Rough figures, taken from calculations and perturbed at random

Task: estimate the approximate DFT (r2SCAN) result for cobalt interstitial migration in GeO₂ in #136 (rutile, charge state +2, unpaired electrons: 1) (remark: By the program's test, r2SCAN's top is a crossing of two electronic states, and not a smooth saddle; If the spin changes on the way, to 3 unpaired electrons, the barrier in r2SCAN could be as low as 0.66 eV; If the spin changes on the way, to 3 unpaired electrons, the barrier in HSE06 could be as low as 0.41 eV).
Answer: migration barrier (along [0 0 1]) 0.7 eV

Q: What does approximate DFT (r2SCAN) give for Pt migration by the vacancy mechanism in Co in P63/mmc (hcp, on Co's site, paired with a vacancy of Co)?
A: The migration barrier (in all three dimensions) is 1.11 eV.

Q: What does approximate DFT (r2SCAN) give for tantalum interstitial migration in HfZrO₄ in #7 (ordered ferroelectric, charge state +2, unpaired electrons: 1)?
A: The migration barrier (along [0 0 1]) is 2.31 eV.

Task: estimate the approximate hybrid DFT (HSE06) result for chromium interstitial migration in Ga₂O₃ in #12 (β-phase, charge state +3, unpaired electrons: 3) (remark: In r2SCAN a form with the displaced host atom further from the guest, or the host further rearranged, lies up to 0.3 eV below the lowest compact form; By the program's test, r2SCAN's top is a crossing of two electronic states, and not a smooth saddle).
Answer: migration barrier (along [0 0 1]) 1.59 eV

Q: What does approximate DFT (r2SCAN) give for zinc interstitial migration in ZrO₂ in #14 (monoclinic, charge state +2)?
A: The migration barrier (within the (1 0 0) plane) is 1.69 eV.

Task: estimate the approximate DFT (r2SCAN) result for hydrogen interstitial migration in TaC in #225 (rock-salt).
Answer: migration barrier (in all three dimensions) 0.4 eV

Task: estimate the approximate hybrid DFT (HSE06) result for As migration by the interstitial mechanism in LaAlO3 in R-3c (rhombohedral, charge -1) (remark: r2SCAN's barrier changed by -0.35 eV from the smaller supercell to the larger, so it may not be converged in the cell's size).
Answer: migration barrier (in all three dimensions) 0.72 eV

Q: What does approximate DFT (r2SCAN) give for chromium interstitial migration in Si₃N₄ in #176 (β-phase, charge state +1, unpaired electrons: 5)?
A: The migration barrier (along [0 0 1]) is 0.27 eV.